ML estimates (not first-principles results)

ML-r2SCAN+rVV10 with HSE06 band edges run on 1T-TaSe₂–single-layer WSi₂N₄ interface (remark: this method failed a lab check) finished: electron barrier height = 2.0 eV
ML-r2SCAN run on Cu3Pd5 (P4/mmm), Pd and Cu on each other's sites, charge: 0 finished: energy cost of swapping two nearby atoms = 0.2 eV
ML-HSE06 run on HoY₃Ti₄O₁₄(1 1 1) surface (C2/c), from the bulk band edges (remark: 4f levels left out) finished: ionization energy = 7.5 eV
ML-HSE06 + SOC run on Zn₀.₈₁₂₅Mg₀.₁₈₇₅O/GaN heterojunction on GaN(101̄0) (remark: this method failed a lab check) finished: CBO (GaN − Mg₀.₁₈₇₅Zn₀.₈₁₂₅O) = 0.1 eV
ML-r2SCAN+U and HSE06 run on Sc₃CrO₆ (R3̄) finished: ε_s = 13
an ML model of the study of adsorption in HSE06 (starting from r2SCAN's structures) run on Y₅Ir₂In₄(0 1 0) surface (Pbam) finished: HSE06 adsorption energy of S = -3.2 eV
ML-r2SCAN+rVV10 run on Bi(0001) on YAlO3(001) (orthorhombic perovskite structure) (remark: this method failed a lab check) finished: work of separation (WoS) = 0.4 J m⁻²
ML-r2SCAN+rVV10 with HSE06 band edges run on I4/mmm VNi3(001) on Ia-3 Lu2O3(100) (remark: this method failed a lab check) finished: electron barrier height = 1.8 eV